1. Ir2W (P-3m1): ML-r2SCAN ρ0λ along the best axis 7.8 ×10⁻¹⁶ Ω m²
2. Os4NbTa (F-43m): ML-r2SCAN total magnetic moment per atom 0.000 Bohr magnetons per atom
3. CuAg6Ge (Pm-3m): ML-r2SCAN cohesive energy Ec including the spin-orbit interaction 3.02 eV atom⁻¹
4. Pt3Rb2Se4 (Fmmm): ML-r²SCAN+rVV10 m*h,∥c 1.15 m0
5. NiPd2Rh (P4/mmm): ML-r2SCAN product of resistivity and mean free path 6.7 ×10⁻¹⁶ Ω m²
6. Rh3Sc (P63/mmc): ML-r2SCAN interband part of Im ε(ω) at a photon energy of 1.5 eV 40.9
7. GaSiAsS (P3m1): ML-r²SCAN+rVV10 electron effective mass along c 0.50 m0
8. Au4Pt8Al12Mg12Sr9 (C2): ML-r2SCAN predicted band gap with SOC 0.01 eV
9. AuAgRb4As2 (C2/m): ML-r²SCAN+rVV10 density of states effective mass for electrons 0.52 m0
10. NbBi3O7 (P-1): ML-HSE06 hole DOS effective mass 3.09 m0
11. CrRbP2O2Se5 (P1): ML-r²SCAN+rVV10 shifted to the HSE06 gap direct absorption edge (α = 1 μm⁻¹) 2.17 eV
12. HfMo2O8 (C2/m), at 300 K: ML-r²SCAN+rVV10 lattice contribution to the thermal diffusivity 1.03 mm²/s
13. HfRhAl2 (I4/mmm): ML-PBEsol elastic modulus (E) 175 GPa
14. Ga5Co10Rh9 (R-3m): ML-r2SCAN maximum local moment m_max 2.17 Bohr magnetons
15. ZrCd2F8 (I-42m): ML-r2SCAN 66 component of the elastic stiffness tensor in Voigt notation 20.4 GPa
16. CdIrF6 (P-3m1): ML-r2SCAN minimal lattice thermal conductivity (k_min) 0.587 W/(m·K)
17. Cu5Y9Sr24Si3 (C2/m): ML-r2SCAN current spin polarisation P -7 %
18. MgLaSi2 (R-3m): ML-r2SCAN highest plasma frequency ωp in any direction 3.91 eV
19. IrSrSi (Pnma): ML-r2SCAN Poisson's coefficient ν 0.267
20. Cu4HfO4 (P4/mmm): ML-r2SCAN cohesive energy 5.12 eV atom⁻¹
21. PtNiSc (Imma): ML-r2SCAN transverse speed of sound 2.67 km/s
22. Ga2CuTi6 (P-62m): ML-r2SCAN energy of the lowest plasmon mode 16.3 eV
23. SnCs2P2S6 (P-3m1): ML-r²SCAN+rVV10 shifted to the HSE06 gap Δn(λ → ∞) 0.271
24. SnAu2BaSe4 (P-421c): ML-r2SCAN Debye temperature (ΘD) 140 K
25. GeSiSe4 (I-4), Al on Ge's site, in the growth that favours it most: ML-r²SCAN with HSE06 band edges (remark: further charges may be stable) ΔEf(q = 0) with the Fermi energy at the VBM 0.85 eV
26. HgCdTe2(100) (P-4m2) [zincblende (110)]/TaB(001) (Cmcm) interface: ML-r²SCAN+rVV10 minimum interfacial distance 2.27 Å
27. SnHfS4 (P2/m): ML-r²SCAN+rVV10 and r²SCAN average ħω_LO 30.4 meV
28. Ga7Au2La3 (R-3m): ML-r2SCAN vl 4.06 km/s
29. Ag2Ga5Al5ZrN (P4/mmm): ML-r2SCAN cohesive energy Ec including the spin-orbit interaction 3.70 eV atom⁻¹
30. Y4STe3 (Pmm2): ML-r²SCAN+rVV10 product of resistivity and mean free path 36.1 ×10⁻¹⁶ Ω m²
31. PbAl2Ni8 (C2/m): ML-r2SCAN density of states at the Fermi energy 0.81 per eV per atom
32. ZnB2S4 (I-4): ML-HSE06 cell volume per atom 15.9 Å^3/atom